Estimates, from a fitted model

For each compound: ML-estimated formation energy [eV atom⁻¹]; ML-estimated elastic modulus [gigapascals]
GaIn3YSbAs4, -0.47, 69
Mg-V compound Mg5V2, 0.09, 89
Cs4CdBr6, -1.9, 16.1
GeCl2, -0.9, 22.8
gadolinium thulium rhenium oxide GdTm2Re3O15, -2.5, 88
La-In compound La4In3, -0.55, 55
sodium zinc fluoride Na2ZnF4, -2.9, 60
Cs3PrF6, -3.5, 27.6